Compound	Space group	Functional	r2SCAN-calculated gap in the absence of spin-orbit effects [eV]
CrMoO6	R3m	ML-r²SCAN	1.96